Calculated results with some random noise added

baddeleyite-type HfO₂, nitrogen–aluminum defect pair (NO–AlHf) | approximate HSE06 hybrid DFT | binding energy of the complex (positive = bound) for neutral defects 2.13 eV